Rough figures, taken from calculations and perturbed at random

| crystal | symmetry | system | functional | remark | result |
|---|---|---|---|---|---|
| 4H-SiC | P63mc | F on C's site next to vanadium (V, which isn't a vacancy) on Si's site | approximate HSE | F_C–vanadium_Si(+4) may not be converged | transition level above valence band (+4/+3) 0.14 eV |
| InGaZnO4 | P2/m | Li_Zn-N_O complex, an ordered alloy | approximate HSE06 | Li_Zn–N_O(+4) has rearranged away from the named sites; Li_Zn–N_O(+4) may not be converged | ε(+4/+3) − E_V 0.74 eV |